Neural-network predictions for known or invented materials

ML-r2SCAN meta-GGA predicts that orthorhombic BaGePt2 (space group Pnma, #62) has a cohesive energy (E_coh) of 5.1 eV/atom.

ML-r2SCAN shifted to the HSE06 gap gives monoclinic O5SeSn2 (space group C2/m, #12) an α_dir(589 nm) of 0 per μm.

ML-r2SCAN+rVV10 and r2SCAN gives monoclinic As2H11LiSi2 (space group P21/c, #14) an average LO phonon energy of 44 meV.

ML-r2SCAN meta-GGA predicts that tetragonal Lu2Mo3O12 (space group P-421m, #113) has a max. atomic-sphere spin moment m_s of 0.7 Bohr magnetons.